crystal, space group, system, method, remark, result
Mg5ZnSn, C2/m, (10-1) face, an ML model of the study of adsorption in HSE06+D4 (starting from r²SCAN+rVV10's structures), -, adsorption energy of S by HSE06+D4 -2.03 eV
amorphous Al57Si30Ta13 oxide, -, -, ML-r²SCAN with HSE06's shift, a learned potential made the glass; this method failed a lab check, estimated Tauc gap 5.33 eV
β-AlGaO3/β-Al1.5In0.5O3 on β-Al0.5Ga1.5O3(010), -, -, an ML model of a dielectric-dependent hybrid + SOC, this method failed a lab check, hole barrier from the first layer into the second 0.23 eV
rhombohedral Bi(0001)/rhombohedral NaInS2(10-14), -, -, ML-r²SCAN+rVV10 with HSE06 band edges, this method failed a lab check, electron barrier 0.87 eV